Values estimated by a neural network for real and hypothetical materials (not simulated directly):

Compound; Symmetry; Method; Static relative permittivity
Sr2InTaO6; P21/c; ML-r²SCANh; 22
Pb3Ni2O6; R-3c, rhombohedral; ML-r²SCAN+U and HSE06; 21
V8Zn15Co9O48; P4/mmm, tetragonal; ML-r²SCAN+U and HSE06; 16
Ge4SiS4TeSe5; P-4, tetragonal; ML-DFT-r2SCAN; 7
Tl2In4Si2SnO15; C2/m; ML-DFT-HSE06; 13
Sr2Co(SeO3)3; P-1, triclinic; ML-r²SCAN+U and HSE06; 9
Ba2S3; C2/c; ML-r²SCANh; 13
Sr3Ga2S6; C2, monoclinic; ML-DFT-HSE06; 13
In2MgTiO6; P21/c; ML-r²SCAN+U; 30
RbSrCl3; I-4m2; ML-r²SCAN and r²SCAN+rVV10; 7
ZnGaAlS3Se; P1, triclinic; ML-r²SCAN and r²SCAN+rVV10; 8
CsRbSnTeS2; C2/m, monoclinic; ML-r²SCAN and r²SCAN+rVV10; 8
ordered CdSe0.2S0.8; C2/c, monoclinic; ML-DFT-r2SCAN; 13
Li2HfZn2SiO7; P-3, trigonal; ML-r²SCAN+U and PBEsol+U; 11
LiInS2; P-3m1; ML-r²SCAN and PBEsol+U; 21
BiCdNbO5; P-1; ML-r²SCAN+U and HSE06; 19
Ag10BiSbSe4S4; R32, rhombohedral; ML-DFT-r2SCAN; 30
LaSnAsSe2S; Pca2_1, orthorhombic; ML-r²SCAN and r²SCAN+rVV10; 29
CaScInS4; Imma; ML-DFT-r2SCAN; 13
Ba2Cu2CaF12; P-1; ML-r²SCAN+U and HSE06; 9
LiBr; P6_3mc, hexagonal; ML-DFT-r2SCAN; 4.5
CoCu13Ni2SbO13; C2/m, monoclinic; ML-r²SCAN+U and HSE06; 9
Ba4Sr8Sb3P3O3; P4/nmm, tetragonal; ML-DFT-r2SCAN; 28
Cs2S2; P-62m; ML-r²SCAN and r²SCAN+rVV10; 5.5
CaAg2F8; I422, tetragonal; ML-DFT-r2SCAN; 5.1
ordered MgSe0.75S0.25; Pmn2_1, orthorhombic; ML-r²SCAN and r²SCAN+rVV10; 7
SrLuIO6; P-31c, trigonal; ML-DFT-r2SCAN; 10
In3Sb4OF21; C2/m, monoclinic; ML-DFT-r2SCAN; 11
C14H14N4O4Zn; Cc, monoclinic; ML-DFT-r2SCAN; 4.2
AlNb3O6; P6_3/mcm, hexagonal; ML-DFT-r2SCAN; 14
Cs2Mg2(SeO4)3; P2_13, cubic; ML-DFT-HSE06; 7
P15H; P-1, triclinic; ML-DFT-r2SCAN; 8